Formula & Symmetry & Functional & Result \\
\hline
K2ZnSc4N4H20 & I41/a & ML-DFT-r2SCAN & mn* parallel to the (001) plane 1.52 m_e \\
junction between Ga0.9375In0.0625Sb and In0.0625Al0.1875Ga0.75As0.25Sb0.75, strained to InP (001) & - & ML-HSE06+SOC & predicted energy gap of In0.0625Ga0.9375Sb 0.56 eV \\